ML-r²SCAN predicts that CuFeMn<sub>2</sub> (I-4m2) has a spin polarization at the Fermi level of -30 %. ML-r2SCAN+U predicts that NiKF<sub>3</sub> (Pm-3m) (at 300 K) has a coherences' conductivity κ<sub>C</sub> as a percentage of total lattice thermal conductivity of 7.8. ML-r2SCAN+rVV10 gives CdCs<sub>3</sub>P<sub>2</sub>Br<sub>15</sub> (P-42<sub>1</sub>m) an elastic constant C<sub>44</sub> of 5.7 GPa. ML-r2SCAN+U predicts that CuMnMgO<sub>4</sub> (P4<sub>1</sub>22) has a hole effective mass in the ab plane of 5.8 m_e. ML-r²SCAN gives Cd<sub>3</sub>Dy (Cmcm) a mean atomic volume of 23.0 Å3/atom. ML-r2SCAN+rVV10 gives KZnPO4 (Pna21) a modulus of elasticity of 55 GPa. ML-HSE gives HfGaBiO<sub>5</sub> (C2/c) a predicted smallest direct gap including spin–orbit coupling (SOC) of 3.13 eV. ML-r²SCAN gives AgPtCa<sub>2</sub> (P2<sub>1</sub>/m) a universal elastic anisotropy (A<sub>U</sub>) of 0.35. ML-r2SCAN+rVV10 predicts that ScBiSe<sub>3</sub> (P2<sub>1</sub>/m) (at 300 K) has a heat-capacity-weighted anharmonic linewidth-to-frequency ratio in percent of 2.82. ML-HSE predicts that Cd<sub>2</sub>GeO<sub>3</sub>F<sub>2</sub> (Pbcn) has a predicted direct gap E<sub>g</sub>^dir of 3.47 eV. ML-r²SCAN predicts that W<sub>2</sub>MgSi<sub>2</sub> (P4/mbm) has an unscreened Drude plasma energy of 2.07 eV. ML-r2SCAN shifted to the HSE06 gap+SOC gives Sn<sub>3</sub>Cd<sub>3</sub>Tl<sub>4</sub>SrSe<sub>12</sub> (Cm) a predicted excess of the optical onset over the energy gap of 0.170 eV. ML-r2SCAN+rVV10 predicts that Ba<sub>3</sub>Ge<sub>2</sub>P<sub>2</sub> (Immm) has an absorptive part of the interband relative permittivity at 0.75 eV of 11.9. ML-r2SCAN+U and HSE06 predicts that KNiSiO<sub>3</sub>F (P-6c2) has a largest squared electromechanical coupling factor for thickness-shear vibration of 0.1 %. ML-r2SCAN+rVV10 gives CrMgAsF (P42/nmc) a Fermi-level density of states of 0.242 per eV per atom. ML-r2SCAN+U predicts that InMoO3 (R-3) has a predicted band-gap energy (incl. SOC) of 1.62 eV.